Machine-learning estimates, not calculations

monoclinic HfO2 [P21/c], In substituting for Hf in the first coordination shell of one Co atom in an interstitial position | estimated HSE06 (remark: shallow levels aren't counted) | distance of the +2/+1 level below the conduction band: 4.07 eV
monoclinic ZrO2, Cl on O's site next to S on O's site | ML-estimated HSE06 (remark: shallow levels aren't counted) | CBM-referenced depth of ε(+1/0): 0.39 eV
rock-salt MgO, complex of Fe in place of one Mg atom and a Fe atom occupying a Mg site | ML-predicted HSE06 (remark: shallow levels aren't counted) | ε(+2/+1) measured down from the conduction band edge: 3.66 eV
β-Ga2O3, N replacing an O atom next to substitutional P on the O sublattice | ML-predicted HSE06 (remark: shallow levels aren't counted) | +2/0 thermodynamic level below the CBM: 1.82 eV
diamond cubic Si [Fd-3m], nearest-neighbour pair of Cu at an interstitial site and a single N interstitial | surrogate HSE06 (remark: shallow levels aren't counted) | ε(+1/0) measured down from the conduction band edge: 1 eV
bixbyite In2O3 [Ia-3], nearest-neighbor pair of Si replacing an In atom and Mn on the In site | estimated HSE06 (remark: shallow levels aren't counted) | transition level below conduction band (+2/+1): 1.33 eV
α-quartz SiO2, complex of Na on the Si sublattice and one Mg atom in place of a host Si atom at nearest-neighbour separation | ML-HSE06 (remark: shallow levels aren't counted) | -3/-4 thermodynamic level below the CBM: 2.63 eV
β-Si3N4, single Se atom replacing N with Mg occupying one Si site as its nearest neighbour | ML-estimated HSE06 (remark: shallow levels aren't counted) | distance of the +1/0 level below the conduction band: 5.09 eV
theta-Al2O3, substitutional Sc on the Al sublattice paired with interstitial H | ML-estimated HSE06 (remark: shallow levels aren't counted) | +1/-1 thermodynamic level below the CBM: 2.37 eV
wurtzite AlN, complex of the N vacancy and a single Na interstitial at nearest-neighbour separation | ML-HSE06 (remark: shallow levels aren't counted) | +2/+1 level below the conduction band minimum: 2.39 eV
bixbyite Sc2O3, Cd replacing a Sc atom paired with a Ga atom occupying a Sc site | ML-estimated HSE06 (remark: shallow levels aren't counted) | -1/-3 transition level relative to the CBM (downward): 0.21 eV
C [Fd-3m], nearest-neighbor pair of a Co_i interstitial and a vacant carbon site | estimated HSE06 (remark: shallow levels aren't counted) | transition level below conduction band (-1/-2): 0.42 eV
alpha-quartz GeO2 [P3121], complex of substitutional Cl on the O sublattice and La substituting for Ge | ML-predicted HSE06 (remark: shallow levels aren't counted) | transition level below conduction band (+3/+2): 5.29 eV
Hf0.5Zr0.5O2 in hafnia's polar orthorhombic form, with Hf and Zr in alternate (001) planes, nearest-neighbor pair of Cu on the Zr site and Al on the Zr site | estimated HSE06 (remark: shallow levels aren't counted) | transition level below conduction band (-1/-2): 3.99 eV
crystalline InGaZnO4, with Ga and Zn ordered in rows, 1NN complex of Sn occupying one In site with a single Na atom replacing Ga | ML-estimated HSE06 (remark: shallow levels aren't counted) | E_C − ε(+1/0): 2.49 eV
zinc-blende GaAs, Mn interstitial paired with F substituting for As at nearest-neighbour distance | ML-HSE06 (remark: shallow levels aren't counted) | transition level below conduction band (0/-1): 0.19 eV
wurtzite GaN, Cl on N's site next to F on N's site | estimated HSE06 (remark: shallow levels aren't counted) | ε(+4/+2) measured down from the conduction band edge: 1.64 eV
β-SiC, first-neighbour pair formed by Te occupying one Si site and the N interstitial | ML-predicted HSE06 (remark: shallow levels aren't counted) | +2/+1 transition level relative to the CBM (downward): 1.86 eV
hexagonal La2O3, nearest-neighbor pair of S replacing an O atom and a S_O substitution | surrogate HSE06 (remark: shallow levels aren't counted) | transition level below conduction band (+2/0): 2.8 eV
zinc-blende AlAs, P_As substitution paired with a Co atom at an interstitial site | ML-predicted HSE06 (remark: shallow levels aren't counted) | transition level below conduction band (+1/0): 0.17 eV